Estimates for ideal, clean interfaces

According to ML-r2SCAN+rVV10, Cu2HgSiTe4(110) deposited on strontium disulfide (112) has a work of separation W_sep of 0.81 J m-2.
At the ML-r2SCAN+rVV10 level, Pnnm Ti2Se(010) on Pbam Ca2SnO4(010) (remark: this method failed a lab check: work of separation) shows a work of separation W_sep of 3.89 J m-2.
At the ML-r2SCAN+rVV10 level, Pnma IrSi(011) on P63/m Nb3Te4(10-10) shows a work of separation W_sep of 1.76 J m-2.
According to ML-r2SCAN+rVV10, Pnma SrZnO2(001) on P-3m1 HfSe2(0001) has a work of separation W_sep of 0.49 J m-2.